Properties predicted by machine learning for materials that may not exist (not calculations).

Ca2Au2MgP [No. 187] was studied in ML-r²SCAN+rVV10, where its interband part of Im ε(ω) at a photon energy of 0.75 eV equals 10.
Within ML-DFT-r2SCAN, SrGa2Sb9 [No. 166] is found to have an interband part of Im ε(ω) at a photon energy of 0.75 eV of 31.
La4IrSn8 [No. 25] was studied in ML-DFT-r2SCAN, where its interband part of Im ε(ω) at a photon energy of 0.75 eV equals 43.
Zr4MgInGa2 [No. 166] was studied in ML-DFT-r2SCAN, where its interband part of Im ε(ω) at a photon energy of 0.75 eV equals 35.
Cu2GeTe4 [No. 121] was studied in ML-DFT-r2SCAN, where its interband part of Im ε(ω) at a photon energy of 0.75 eV equals 23.
Within ML-DFT-r2SCAN, Pd9In2Sb [P-31m] is found to have an interband part of Im ε(ω) at a photon energy of 0.75 eV of 43.
Within ML-DFT-r2SCAN, La2IrGa [P21/m] is found to have an interband part of Im ε(ω) at a photon energy of 0.75 eV of 52.
Within ML-DFT-r2SCAN, Y3Pd4Al2 [C2/m] is found to have an interband part of Im ε(ω) at a photon energy of 0.75 eV of 53.
Sc2Ga [No. 189] was studied in ML-DFT-r2SCAN, where its interband part of Im ε(ω) at a photon energy of 0.75 eV equals 25.
Within ML-DFT-r2SCAN, ordered Ta1.5Nb0.5Se [No. 99] is found to have an interband part of Im ε(ω) at a photon energy of 0.75 eV of 45.
MnCr2Te4 [No. 12] was studied in ML-DFT-r2SCAN, where its interband part of Im ε(ω) at a photon energy of 0.75 eV equals 12.
PdPt3Pb4 [No. 164] was studied in ML-DFT-r2SCAN, where its interband part of Im ε(ω) at a photon energy of 0.75 eV equals 42.
PtAg2Bi6 [No. 162] was studied in ML-r²SCAN+rVV10, where its interband part of Im ε(ω) at a photon energy of 0.75 eV equals 82.
La3Zn4Sn2 [No. 12] was studied in ML-DFT-r2SCAN, where its interband part of Im ε(ω) at a photon energy of 0.75 eV equals 28.
Within ML-DFT-r2SCAN, Sr4Mg2Zn6Ag3 [No. 69] is found to have an interband part of Im ε(ω) at a photon energy of 0.75 eV of 51.
La4Mg8ZnAgBPt [No. 2] was studied in ML-DFT-r2SCAN, where its interband part of Im ε(ω) at a photon energy of 0.75 eV equals 51.
Within ML-DFT-r2SCAN, Ca3Mg4Zn8In8Ga6Sn4 [Cm] is found to have an interband part of Im ε(ω) at a photon energy of 0.75 eV of 81.
Within ML-DFT-r2SCAN, Ta3GaPd8 [No. 66] is found to have an interband part of Im ε(ω) at a photon energy of 0.75 eV of 41.
Within ML-DFT-r2SCAN, CaPt3Al5 [No. 63] is found to have an interband part of Im ε(ω) at a photon energy of 0.75 eV of 55.
LaAlGa2Ge [No. 44] was studied in ML-DFT-r2SCAN, where its interband part of Im ε(ω) at a photon energy of 0.75 eV equals 64.
Au2La7 [P-62m] was studied in ML-DFT-r2SCAN, where its interband part of Im ε(ω) at a photon energy of 0.75 eV equals 69.
Within ML-DFT-r2SCAN, P2RuB6 [No. 55] is found to have an interband part of Im ε(ω) at a photon energy of 0.75 eV of 17.
Within ML-DFT-r2SCAN, Ti8CoGe6W9Au3 [No. 26] is found to have an interband part of Im ε(ω) at a photon energy of 0.75 eV of 49.
Within ML-DFT-r2SCAN, NbNiRuPd [Pmmm] is found to have an interband part of Im ε(ω) at a photon energy of 0.75 eV of 34.